# Estimates from a network trained on simulations for known or invented materials (not calculations)

crystal & case & method & Em [eV] \\
\hline
cubic double perovskite Ba₂O₆UZn & oxygen vacancy hopping, ion charge: -2, path: the easiest & ML-r2SCAN on a learned potential's paths & 0.64 \\